Machine-learning estimates (not simulated directly)

- LaZn2Ge2 (No. 129): ML-DFT (r2SCAN) formation energy with spin-orbit coupling -0.5 eV/atom
- Pt2BeIn (No. 123): ML-DFT (r2SCAN) formation energy with spin-orbit coupling -0.6 eV/atom
- Zr(IO3)4 (No. 85): ML-r2SCAN+rVV10 formation energy with spin-orbit coupling -0.9 eV/atom
- Cu4Au3Ge (No. 123): ML-DFT (r2SCAN) formation energy with spin-orbit coupling 0.0 eV/atom
- NpBr2Cl3 (No. 44): ML-r2SCAN+rVV10 formation energy with spin-orbit coupling -1.6 eV/atom
- Y3PtGa3As2 (No. 189): ML-DFT (r2SCAN) formation energy with spin-orbit coupling -1.1 eV/atom
- PdFe8Ga6 (No. 148): ML-DFT (r2SCAN) formation energy with spin-orbit coupling -0.1 eV/atom
- La2GaGe6 (No. 12): ML-DFT (r2SCAN) formation energy with spin-orbit coupling -0.5 eV/atom
- LiBaCeTe3 (No. 63): ML-r2SCAN+rVV10 formation energy with spin-orbit coupling -1.7 eV/atom
- Tl2SnSe3 (P-1): ML-r2SCAN+rVV10 formation energy with spin-orbit coupling -0.4 eV/atom
- Sr2RhIrGa6 (No. 166): ML-DFT (r2SCAN) formation energy with spin-orbit coupling -0.6 eV/atom
- Rb2HfBr4Cl2 (C2/m): ML-r2SCAN+rVV10 formation energy with spin-orbit coupling -2.0 eV/atom